Surrogate-model predictions

## orthorhombic ZrPtGe(001)/tetragonal Sr4As2O(110) stack
ML-r2SCAN+rVV10 results
remark: this method failed a lab check: work of separation
ideal work of separation (W_sep): 1.24 J/m2